Machine-learning estimates, not calculations

α-SnO, In_Sn substitutional defect as a nearest neighbour of Na occupying one Sn site; ML-predicted HSE06; binding energy (positive if they attract) (In_Sn(-1) + Na_Sn(-1) + h⁺ → In_Sn–Na_Sn(-1)) 0.03 eV
Hf0.5Zr0.5O2 in hafnia's polar orthorhombic form, with Hf and Zr in alternate (001) planes, Ba_Zr-Fe_i complex; surrogate HSE06; charge-conserving binding energy for Ba_Zr(-2) + Fe_i(-2) → Ba_Zr–Fe_i(-4) 0.05 eV
monoclinic ZrO2 [P21/c], Al on Zr's site next to Se on O's site; ML-predicted HSE06; complex binding energy with E_F at the host's own trapped hole's level 2.74 eV
In2O3 [Ia-3], N_i in the +1 charge state, bixbyite; ML-predicted HSE06; kinetic barrier to long-range diffusion 1.94 eV
ZnO [P63mc], diffusing S interstitials carrying total charge +4, wurtzite; surrogate r2SCAN; long-range migration barrier 1.68 eV
β-Ga2O3, N_O-K_i complex; ML-HSE06; Fermi-level-dependent binding energy at the conduction band's bottom 0.54 eV
bulk hexagonal BN, Hf_B-Sc_B complex; estimated HSE06 (remark: shallow levels aren't counted); -1/-2 thermodynamic level (from VBM) 5.54 eV
WSe2 [P63/mmc], migration of interstitial Fe, bulk 2H, charge +1; ML-estimated r2SCAN; energy barrier for diffusion (excluding formation) 0.83 eV
InGaZnO4 [P2/m], Mn atom occupying an In site paired with interstitial Cr, an ordered alloy; ML-HSE06; binding energy (attraction positive) for Mn_In(0) + Cr_i(+1) → Mn_In–Cr_i(+1) 0.49 eV
alpha-quartz SiO2, nearest-neighbor pair of an extra, interstitial K atom and F on the O site; ML-predicted HSE06 (remark: shallow levels aren't counted); +2/0 level, VBM-referenced 3.86 eV
zinc-blende AlAs [F-43m], Li_i-N_i complex; ML-estimated HSE06; pair binding energy (Li_i(+1) + N_i(-1) → Li_i–N_i(0)) 0.91 eV
wurtzite GaN, interstitial Co next to interstitial F; surrogate HSE06 (remark: shallow levels aren't counted); ε(+2/+1) − E_V 0.61 eV
4H-SiC [P63mc], F atom at an interstitial site beside Ag at a C site; surrogate HSE06; pair binding energy at total charge -3 0.11 eV
hexagonal La2O3 [P-3m1], Ga_La-W_La complex; surrogate HSE06 (remark: shallow levels aren't counted); -2/-3 level, VBM-referenced 4.62 eV
HfO2, Y on Hf moving with a neighbouring V_Hf [-5], polar orthorhombic; surrogate HSE06; activation energy for migration 2.91 eV
anatase TiO2 [I41/amd], As_Ti substitution beside As in place of one O atom; estimated HSE06; binding energy with the Fermi level at mid-gap 0.33 eV
rhombohedral LaAlO3, Fe on Al's site next to N on O's site; ML-predicted HSE06; binding energy (positive if they attract) (Fermi level at the valence band's top) -0.59 eV
β-Si3N4, 1NN complex of a single O atom replacing N with one Te atom in place of a host N atom; ML-HSE06 (remark: shallow levels aren't counted); transition level above valence band (0/-2) 4.53 eV
diamond-cubic Ge, sodium substituting for germanium paired with antimony at a germanium site; ML-HSE06 (remark: shallow levels aren't counted); -1/-2 charge-state transition energy above the VBM 0.45 eV
bixbyite Sc2O3, Cl_O-O_i pair; ML-predicted HSE06; reaction energy gain for Cl_O(+1) + O_i(+2) → Cl_O–O_i(+3) 0.29 eV
zinc-blende Si0.5Ge0.5 [F-43m], B dopant on a Ge site neighboring a vanadium dopant on a Ge site, ordered alloy; surrogate HSE06; binding energy (positive if they attract) (Fermi level at mid-gap) 0.18 eV
TiN, As_Ti + V_Ti complex, rock-salt; estimated r2SCAN; migration barrier 3.39 eV
3C-GaP, Be-on-Ga substitution and W substituting for Ga on neighbouring sites; estimated HSE06; energy gain upon Be_Ga(-1) + W_Ga(0) → Be_Ga–W_Ga(-1) 0.08 eV
tetragonal rutile SnO2, complex of one Ti atom in place of a host Sn atom and Hf substituting for Sn at nearest-neighbour separation; estimated HSE06 (remark: shallow levels aren't counted); +1/0 level, VBM-referenced 0.45 eV
cubic diamond (C), Bi substituting for C directly beside O occupying one C site; estimated HSE06; energy released by the reaction Bi_C(-1) + O_C(-1) → Bi_C–O_C(-2) 4.58 eV
2H-MoS2, vacancy on the sulfur site beside tin substituting for molybdenum; ML-estimated HSE06 (remark: shallow levels aren't counted); transition level below conduction band (-1/-2) 0.67 eV
quartz-type GeO2, Lu on Ge's site next to interstitial Cr; surrogate HSE06 (remark: shallow levels aren't counted); 0/-1 ionization level above the VBM 4.85 eV
LiTaO3, S_O with a neighbouring V_O [+2], rhombohedral; ML-r2SCAN; migration enthalpy 2.08 eV
TaN [P-6m2], Mo hopping via vacancies, WC-type, on N's site, paired with a vacancy of N; ML-r2SCAN; migration energy 4.76 eV
diamond cubic Si, Te_Si substitution paired with a Cr interstitial; ML-predicted HSE06; binding energy (attraction positive) for Te_Si(0) + Cr_i(0) → Te_Si–Cr_i(0) 0.75 eV
zinc-blende GaSb, vanadium diffusing interstitially, 2+ charge state; ML-predicted r2SCAN; migration barrier 1.24 eV
alpha-Al2O3, P-on-O substitution in the first coordination shell of Y occupying one Al site; ML-HSE06; complex binding energy for total charge -1 0.09 eV